Estimates, from a fitted model

# ML-estimated enthalpy of formation ΔH_f [eV/atom]; ML-estimated volume per atom [Å³ per atom]; ML-estimated total thermal conductivity [W/(cm K)]
MoPtO4 = -1.40, 12.37, 0.074
LiLaBr3Cl = -2.28, 27.6, 0.010
CeBrO = -3.29, 21.3, 0.025
P21/c CsAuBr4 = -0.88, 35.5, 0.0038
NaBe2F5 = -3.46, 11.81, 0.035
BaNb2As4 = -0.74, 23.4, 0.040
Cu3AuSe2 = -0.16, 17.57, 0.0065
N6V = 0.44, 13.60, 0.043
ScNi3 (No. 194) = -0.43, 12.82, 0.23
SI4 = 0.08, 39.7, 0.008
Ag0.928Li2.07ScCl5.4Br0.6 = -1.93, 22.4, 0.0071
FeAg2TiS4 = -0.72, 20.9, 0.009
BaSO3 = -2.48, 16.12, 0.024
Ir0.67Se1.9S0.1 = -0.39, 19.62, 0.029
Rb2HgS2 = -0.97, 33.6, 0.009
Ca11.22Mo1.78 (No. 166) = 0.06, 39.2, 0.13
Se0.2AuBrS0.8 = -0.14, 26.1, 0.0067
MnAlF5·2H2O = -2.40, 9.83, 0.020
K6Li24CdN6O7 = -1.03, 12.60, 0.022
CsDy2MnSb3 = -0.88, 33.0, 0.011
LiH2IO2 = -1.15, 14.79, 0.011
HoTlBr2F14 = -1.92, 16.34, 0.008
K2SiBr6 (No. 225) = -1.43, 30.9, 0.0055
MgCu = -0.10, 15.51, 2.0